This document contains no calculations or measurements, only machine-learned estimates of what each named method would give. Some random noise has been added.

The neutral-pair binding energy (positive when the pair is more stable than its separate neutral parts) that ML-estimated HSE assigns to N at a site normally held by Se in the first coordination shell of a single Li adatom in MoSe₂ monolayer is 2.7 eV.
In the case of the first-neighbour pair formed by an extra S atom on the monolayer and Ru substituting for W in WSe₂ monolayer (remark: all defects neutral), the pairwise binding energy from ML-estimated HSE is about 1.1 eV.
With ML-estimated HSE, the binding energy (positive if they attract) (between neutral defects) for Pt_Cu-Br_O in Cu₂O (#224) is 0.7 eV.
Based on ML-estimated HSE, the binding energy (positive if they attract) (between neutral defects) for a missing titanium atom paired with a manganese atom occupying a titanium lattice site in rutile titanium(IV) oxide is estimated at 2.00 eV.
If ML-estimated HSE is used for interstitial Au next to interstitial S in ZnTe (F-43m), the resulting binding energy (positive if they attract) (between neutral defects) is 1.2 eV.
The value we adopt for the ML-estimated HSE binding energy (positive if they attract) (between neutral defects) of the Te-S pair (Te(P)–S(i)) in gallium phosphide (GaP) is 1.1 eV.
[ML-estimated HSE] The complex binding energy (neutral defects, isolated defects minus complex) for the Sc–S complex (Sc_i–S_O) in alpha-quartz silicon dioxide is 0.3 eV.
For Al on La's site next to N on O's site in hexagonal La2O3 (P-3m1), the association energy for neutral pair from neutral constituents (energy released on pairing) at the ML-estimated HSE level of theory is 0.32 eV.
Q: What is the ML-estimated HSE neutral-pair binding energy for a defect pair in MoSe₂ monolayer with N substituting for Se next to the Zn-on-Mo substitution? A: 0.98 eV.
For a defect pair of an Y dopant on an In site and a Mo dopant on an In site in CuAu-type In₀.₅Ga₀.₅As (ordered alloy), the ML-estimated HSE binding energy of the complex (> 0 is attractive) for neutral pair from neutral constituents is 0.33 eV.
For a system consisting of a nearest-neighbor Al_{i}–O_{S} pair in zinc-blende ZnS (F-43m), the ML-estimated HSE E_b (energy cost of separating the pair) for neutral pair from neutral constituents is 2.24 eV.
At the ML-estimated HSE level, the binding energy for neutral defects (positive means attraction) for the Fe_Si–Niᵢ complex in 4H-SiC (P6₃mc) is 3.1 eV.
